Surrogate-model predictions

ML-estimated HSE06 hybrid DFT run on m-HfO2, Si at the O position next to K at the Hf position finished: binding energy (positive if they attract) (K_Hf(-3) + Si_O(0) → K_Hf–Si_O(-3)) = 1.21 eV
surrogate HSE06 hybrid DFT run on diamond cubic Si (Fd-3m), Au on Si's site next to Pt on Si's site finished: binding energy (positive if they attract) (Au_Si(0) + Pt_Si(+1) → Au_Si–Pt_Si(+1)) = 1.4 eV
estimated HSE06 hybrid DFT run on Ga1 N1, interstitial Ni atom next to an interstitial Be atom finished: binding energy (positive if they attract) (Fermi level at mid-gap) = 0 eV
ML-HSE06 hybrid DFT run on Hf1 O4 Zr1 (Pc), Re at the Hf position next to Fe at the Hf position, ordered alloy finished: binding energy (positive if they attract) (Fe_Hf(-2) + Re_Hf(-1) → Fe_Hf–Re_Hf(-3)) = -0.08 eV
estimated HSE06 hybrid DFT run on Mg1 O1, P at the Mg position next to N at the O position finished: binding energy (positive if they attract) (Fermi level at mid-gap) = 2.71 eV
ML-estimated HSE06 hybrid DFT run on 4H-SiC (P63mc), Pd on Si's site next to interstitial O finished: binding energy (positive if they attract) (Pd_Si(-2) + O_i(0) → Pd_Si–O_i(-2)) = 0.77 eV